Estimates, from a fitted model

# ML-estimated fundamental gap [eV]; ML-estimated compression modulus [GPa]
KCl0.97F0.03 is 8.38 18
KSb0.9Bi0.1S2O8 is 4.24 26
Fe3GaPb3O12 is 1.82 170
Bi0.97Dy0.03SI is 1.53 23
Zn0.95Cd0.05Te is 2.23 50
Li2ZnGeS2.35Se1.65 is 2.67 46
Ag2KGe3Sb3O13 is 3.11 55
Ba2SiTe2O2 is 2.36 39